Estimated by a model fitted to DFT

Task: estimate the ML-hybrid DFT (HSE06) result for the Te_O–Fᵢ center in rock-salt magnesium monoxide (remark: shallow levels aren't counted).
Answer: E_CBM - E(5+/3+) 6.48 eV

Task: estimate the surrogate hybrid DFT (HSE06) result for the Cd_Zr–V_Hf center in hafnium zirconate (space group #7) (ordered alloy) (remark: shallow levels aren't counted).
Answer: E_CBM - E(2−/3−) 3.56 eV

Task: estimate the estimated hybrid DFT (HSE06) result for interstitial Be next to interstitial Li in C (space group Fd-3m) (remark: shallow levels aren't counted).
Answer: donor ionization energy (+/0) 1.22 eV

Task: estimate the ML-predicted hybrid DFT (HSE06) result for the Be_Si–Pd_C center in 4H-carborundum (space group #186) (remark: shallow levels aren't counted).
Answer: E_CBM - E(−/2−) 0.6 eV

Q: What does ML-hybrid DFT (HSE06) give for the Te_O–Zr_Hf center in monoclinic hafnium(IV) oxide (space group #14) (remark: shallow levels aren't counted)?
A: The E_CBM - E(−/2−) is 0.33 eV.

Task: estimate the ML-hybrid DFT (HSE06) result for the I_N–Sc_B center in zinc-blende boron nitride (remark: shallow levels aren't counted).
Answer: donor ionization energy (+/0) 1.07 eV

Task: estimate the ML-predicted hybrid DFT (HSE06) result for the Ag_Ga–Te_O center in β-gallium sesquioxide (remark: shallow levels aren't counted).
Answer: E_CBM - E(4+/2+) 3.03 eV

Task: estimate the ML-hybrid DFT (HSE06) result for the Al_Sn–P_Sn center in alpha-tin(II) oxide (space group #129) (remark: shallow levels aren't counted).
Answer: donor ionization energy (+/0) 0.42 eV

Task: estimate the estimated hybrid DFT (HSE06) result for the Ag_W–Hᵢ center in tungstenite (tungsten(IV) sulfide) (space group #194) (remark: shallow levels aren't counted).
Answer: E_CBM - E(−/2−) 0.5 eV

Q: What does surrogate hybrid DFT (HSE06) give for the Ge_Zn–Y_Zn center in zinc-blende ZnSe (remark: shallow levels aren't counted)?
A: The E_CBM - E(3+/+) is 1.39 eV.

Task: estimate the ML-hybrid DFT (HSE06) result for the Li_Ga–V_Ga center in hexagonal gallium mononitride (remark: shallow levels aren't counted).
Answer: donor ionization energy (+/0) 2.48 eV

Q: What does ML-predicted hybrid DFT (HSE06) give for the Crᵢ–Cuᵢ center in sapphire (aluminum(III) oxide) (remark: shallow levels aren't counted)?
A: The E_CBM - E(3+/2+) is 4.97 eV.

Task: estimate the ML-predicted hybrid DFT (HSE06) result for C on O's site next to Cu on Si's site in alpha-quartz SiO2 (space group P3221) (remark: shallow levels aren't counted).
Answer: E_CBM - E(−/2−) 1.85 eV

Task: estimate the ML-predicted hybrid DFT (HSE06) result for the C_O–Si_Zn center in wurtzite zinc monoxide (space group #186) (remark: shallow levels aren't counted).
Answer: E_CBM - E(2+/+) 1.92 eV

Q: What does ML-predicted hybrid DFT (HSE06) give for the Ba_Ti–Nᵢ center in anatase titanium(IV) oxide (remark: shallow levels aren't counted)?
A: The E_CBM - E(−/2−) is 1.01 eV.

Q: What does estimated hybrid DFT (HSE06) give for In on Mo's site next to Nb on Mo's site in 2H-MoS2 (space group P63/mmc) (remark: shallow levels aren't counted)?
A: The E_CBM - E(2−/3−) is 0.56 eV.

Task: estimate the ML-hybrid DFT (HSE06) result for the Ta_B–Ti_B center in zinc-blende boron monoarsenide (remark: shallow levels aren't counted).
Answer: E_CBM - E(2+/+) 1.24 eV